Learned estimates of DFT results for materials that may not exist

Al23 Ta4 (space group P63/mmc, No. 194), neutral Al monovacancy, Al-rich conditions by ML-r²SCAN => energy of formation 0.59 eV
Ge1 Hf1 Se3 (space group Pnma, No. 62), neutral Se monovacancy, Se-rich conditions by ML-r2SCAN+rVV10 => energy of formation 2.72 eV
Sb7 Te1 (space group R-3m, No. 166), neutral Te monovacancy, Te-rich conditions by ML-r2SCAN+rVV10 => energy of formation 1.04 eV
Cu4 Ge1 O4 (space group C2/m, No. 12), neutral O monovacancy, O-rich conditions by ML-r²SCAN => energy of formation 2.96 eV
Al2 Pd1 (space group Pnma, No. 62), neutral Pd monovacancy, Pd-rich conditions by ML-r²SCAN => energy of formation 2.75 eV
Ge2 O8 V3 (space group P21/c, No. 14), neutral Ge monovacancy, Ge-rich conditions by ML-r²SCAN => energy of formation 1.60 eV
MgRh2Zr (space group Fm-3m), neutral Zr vacancy, Zr-rich by ML-r2SCAN+rVV10 => energy of formation 4.51 eV
Ge4 Ru2 Y3 (space group C2/m, No. 12), neutral Ge monovacancy, Ge-rich conditions by ML-r²SCAN => energy of formation 2.34 eV
Ga1 Mg4 Sr1 (space group Cmcm, No. 63), neutral Mg monovacancy, Mg-rich conditions by ML-r²SCAN => energy of formation 0.76 eV
Lu1 Pt1 (space group Pm-3m, No. 221), neutral Pt monovacancy, Pt-rich conditions by ML-r²SCAN => energy of formation 2.03 eV
Pa1 Pd5 Sc4 (space group P4/mmm, No. 123), neutral Pa monovacancy, Pa-rich conditions by ML-r²SCAN => energy of formation 1.35 eV
Hf1 O6 Sc1 V2 (space group P1, No. 1), neutral O monovacancy, O-rich conditions by ML-r2SCAN+U => energy of formation 6.33 eV